{"formula": "barium tritelluride", "sg": "P-42_1m, no. 113", "case": "N_Te, in the growth limit that most favours this defect", "xc": "ML-r²SCAN+rVV10 with HSE06 band edges", "remark": "further charges may be stable", "defect formation energy with EF halfway between the VBM and CBM [eV]": 3.8}
{"formula": "Mn12Mg4SiGe3Se8", "sg": "P-1, no. 2", "case": "F_Se, in the growth limit that most favours this defect", "xc": "ML-r²SCAN+rVV10 with HSE06 band edges", "remark": "further charges may be stable", "defect formation energy with EF halfway between the VBM and CBM [eV]": 1.6}
{"formula": "Sr6CaHfB6O18", "sg": "R-3, no. 148", "case": "Li_Sr, in the growth limit that most favours this defect", "xc": "ML-r²SCAN with HSE06 band edges", "remark": "further charges may be stable", "defect formation energy with EF halfway between the VBM and CBM [eV]": 0.1}
{"formula": "Y3CeLi4S8", "sg": "R-3m, no. 166", "case": "Va_S, in the growth limit that most favours this defect", "xc": "ML-r²SCAN with HSE06 band edges", "remark": "further charges may be stable", "defect formation energy with EF halfway between the VBM and CBM [eV]": 0.8}
{"formula": "C12A7", "sg": "I-4, no. 82", "case": "Li_i", "xc": "an ML model of the study of a defect (r²SCAN, against HSE06's band edges)", "remark": "further charges may be stable", "formation energy of the defect with the Fermi level at mid-gap, under growth conditions that favour it [eV]": -1.0}
{"formula": "ordered MgTe0.5Se0.5", "sg": "P3m1, no. 156", "case": "F_Se, in the growth limit that most favours this defect", "xc": "ML-r²SCAN+rVV10 with HSE06 band edges", "remark": "further charges may be stable", "defect formation energy with EF halfway between the VBM and CBM [eV]": 1.1}
{"formula": "Pb2BF7", "sg": "P-1, no. 2", "case": "Pb_B, in the growth limit that most favours this defect", "xc": "ML-r²SCAN with HSE06 band edges", "remark": "further charges may be stable", "defect formation energy with EF halfway between the VBM and CBM [eV]": 0.6}
{"formula": "RuLuI4", "sg": "P2/c, no. 13", "case": "Zr_Lu, in the growth limit that most favours this defect", "xc": "ML-r²SCAN with HSE06 band edges", "remark": "further charges may be stable", "defect formation energy with EF halfway between the VBM and CBM [eV]": 0.6}
{"formula": "barium pentatitanate", "sg": "P2_1/c, no. 14", "case": "Cr_Ti", "xc": "an ML model of the study of a defect (r²SCAN, against HSE06's band edges)", "remark": "further charges may be stable", "formation energy of the defect with the Fermi level at mid-gap, under growth conditions that favour it [eV]": 0.3}
{"formula": "BaAsF7", "sg": "P-1, no. 2", "case": "Eu_Ba, in the growth limit that most favours this defect", "xc": "ML-r²SCAN with HSE06 band edges", "remark": "further charges may be stable", "defect formation energy with EF halfway between the VBM and CBM [eV]": 0.2}
{"formula": "Ag8SiSe6", "sg": "P1, no. 1", "case": "Va_Ag, in the growth limit that most favours this defect", "xc": "ML-r²SCAN with HSE06 band edges", "remark": "further charges may be stable", "defect formation energy with EF halfway between the VBM and CBM [eV]": 0.2}
{"formula": "CaCu2SiTe4", "sg": "I-42m, no. 121", "case": "Cr_Si, in the growth limit that most favours this defect", "xc": "ML-r²SCAN+rVV10 with HSE06 band edges", "remark": "further charges may be stable", "defect formation energy with EF halfway between the VBM and CBM [eV]": 1.1}
{"formula": "BeZn2S3", "sg": "Imm2, no. 44", "case": "Zn_i, in the growth limit that most favours this defect", "xc": "ML-r²SCAN with HSE06 band edges", "remark": "further charges may be stable", "defect formation energy with EF halfway between the VBM and CBM [eV]": 3.1}
{"formula": "ordered In0.25Al0.75N", "sg": "Pmn2_1, no. 31", "case": "I_N", "xc": "an ML model of the study of a defect (r²SCAN, against HSE06's band edges)", "remark": "further charges may be stable", "formation energy of the defect with the Fermi level at mid-gap, under growth conditions that favour it [eV]": 5.5}
{"formula": "Ag2GeSeS2", "sg": "Cmc2_1, no. 36", "case": "Nb_Ag", "xc": "an ML model of the study of a defect (r²SCAN, against HSE06's band edges)", "remark": "further charges may be stable", "formation energy of the defect with the Fermi level at mid-gap, under growth conditions that favour it [eV]": 2.7}
{"formula": "ordered In0.2Al0.8Sb", "sg": "Imm2, no. 44", "case": "Al_i, in the growth limit that most favours this defect", "xc": "ML-r²SCAN+rVV10 with HSE06 band edges", "remark": "further charges may be stable", "defect formation energy with EF halfway between the VBM and CBM [eV]": 2.7}